Surrogate-model predictions

Crystal	Method	Remark	Result
Ta (100) (Im-3m) on a Mo2N (001) (I4_1/amd) substrate	ML-estimated r2SCAN+rVV10	-	ideal work of separation (W_sep) 4.12 J m-2
I4/mmm Gd2BiO2(103) on Pnma CuSbS2(001)	ML-estimated r2SCAN+rVV10	this method failed a lab check: work of separation	ideal work of separation (W_sep) 1.08 J m-2
Pm-3m RbAu(110) on F-43m CuI(100)	ML-estimated r2SCAN+rVV10	-	ideal work of separation (W_sep) 0.66 J m-2
Hf (0001)/C54-type TiSi2 (111) interface	ML-estimated r2SCAN+rVV10	this method has passed no lab check, and failed one on pairs that react	separation work 3.56 J m-2
Tc (10-11) (P6_3/mmc) on a Na (100) (Im-3m) substrate	ML-estimated r2SCAN+rVV10	-	ideal work of separation (W_sep) 1.39 J m-2
NbTe2 (20-1) (C2/m) on a TmIn3 (111) (Pm-3m) substrate	ML-estimated r2SCAN+rVV10	-	ideal work of separation (W_sep) 0.92 J m-2
Au (111) (Fm-3m) on a BaSnO3 (100) (Pm-3m) substrate	ML-estimated r2SCAN+rVV10	this method failed a lab check: work of separation	ideal work of separation (W_sep) 1 J m-2
Ti3AlN (111) (Pm-3m) on a TbHg (110) (Pm-3m) substrate	ML-estimated r2SCAN+rVV10	-	ideal work of separation (W_sep) 2.92 J m-2
I4/mcm CoSn2(110) on P-3m1 CaI2(0001)	ML-estimated r2SCAN+rVV10	this method failed a lab check: work of separation	ideal work of separation (W_sep) 0.26 J m-2
AlP (110) (F-43m) on a Cu2ZnGeS4 (110) (I-42m) substrate	ML-estimated r2SCAN+rVV10	-	ideal work of separation (W_sep) 1.01 J m-2
FeRh (100) (Pm-3m) on a ZrSi2 (010) (Cmcm) substrate	ML-estimated r2SCAN+rVV10	-	ideal work of separation (W_sep) 4.31 J m-2
NdTe (100) (Fm-3m) on a PdSb2 (100) (Pa-3) substrate	ML-estimated r2SCAN+rVV10	-	ideal work of separation (W_sep) 1.28 J m-2
BP (100) (F-43m) on a Ga3PO7 (11-20) (R3m) substrate	ML-estimated r2SCAN+rVV10	-	ideal work of separation (W_sep) 2.95 J m-2
NdPt2 (110) (Fd-3m) on an AlInP2 (112) (P-4m2) [zincblende (110)] substrate	ML-estimated r2SCAN+rVV10	this method failed a lab check: work of separation	ideal work of separation (W_sep) 2.24 J m-2
ScS (100) (Fm-3m) on a ZrSi2 (010) (Cmcm) substrate	ML-estimated r2SCAN+rVV10	-	ideal work of separation (W_sep) 2.98 J m-2
Be (0001)/Hf-terminated SrHfO3 (101) interface	ML-estimated r2SCAN+rVV10	this method failed a lab check: a work of adhesion's change between two substrates	separation work 1.29 J m-2
P6/mmm YCu5(11-21) on I4/mmm NbGa3(101)	ML-estimated r2SCAN+rVV10	-	ideal work of separation (W_sep) 2.94 J m-2
CuAlS2 (110) (I-42d) on a PrAlO3 (10-14) (R-3c) substrate	ML-estimated r2SCAN+rVV10	-	ideal work of separation (W_sep) 1.06 J m-2
HfRu (111) (Pm-3m) on a NiTiO3 (0001) (R-3) substrate	ML-estimated r2SCAN+rVV10	this method failed a lab check: work of separation	ideal work of separation (W_sep) 2.42 J m-2
FeAs2 (001) (Pnnm) on a MgMoN2 (0001) (P6_3/mmc) substrate	ML-estimated r2SCAN+rVV10	-	ideal work of separation (W_sep) 1.81 J m-2
Gd2BiO2 (001) (I4/mmm) on a Cu3Au (111) (Pm-3m) substrate	ML-estimated r2SCAN+rVV10	-	ideal work of separation (W_sep) 2.53 J m-2
Pt3Si (10-1) (C2/m) on a MgPd (100) (Pm-3m) substrate	ML-estimated r2SCAN+rVV10	-	ideal work of separation (W_sep) 3 J m-2
NaHoS2 (10-14) (R-3m) on a KCl (100) (Fm-3m) substrate	ML-estimated r2SCAN+rVV10	-	ideal work of separation (W_sep) 0.35 J m-2
Co2FeAl (110) (Fm-3m) on a BeO (10-10) (P6_3mc) substrate	ML-estimated r2SCAN+rVV10	this method failed a lab check: work of separation	ideal work of separation (W_sep) 0.82 J m-2
Zr(0001) on O-ended PtCoO2(01−11) (delafossite structure)	ML-estimated r2SCAN+rVV10	this method has passed no lab check, and failed one on pairs that react	separation work 4.93 J m-2
Ag (100) (Fm-3m) on a Sb2Se3 (100) (Pnma) substrate	ML-estimated r2SCAN+rVV10	this method failed a lab check: work of separation	ideal work of separation (W_sep) 0.68 J m-2
ZnP2 (001) (P4_32_12) on a MgSiN2 (010) (Pna2_1) substrate	ML-estimated r2SCAN+rVV10	-	ideal work of separation (W_sep) 1.13 J m-2
Ta (111) (Im-3m) on a Cu (111) (Fm-3m) substrate	ML-estimated r2SCAN+rVV10	-	ideal work of separation (W_sep) 3.58 J m-2
ErMg (111) (Pm-3m) on a SrPd5 (10-10) (P6/mmm) substrate	ML-estimated r2SCAN+rVV10	-	ideal work of separation (W_sep) 4.15 J m-2
InGaO3 (10-12) (P6_3/mmc) on a Mg2Ge (110) (Fm-3m) substrate	ML-estimated r2SCAN+rVV10	-	ideal work of separation (W_sep) 1.81 J m-2
Pt (111)/YF3 (001) interface	ML-estimated r2SCAN+rVV10	this method failed a lab check: a work of adhesion's change between two substrates	separation work 0.64 J m-2
Ni3Ge (111) (Pm-3m) on a Ca2ZnN2 (001) (I4/mmm) substrate	ML-estimated r2SCAN+rVV10	this method failed a lab check: work of separation	ideal work of separation (W_sep) 1.22 J m-2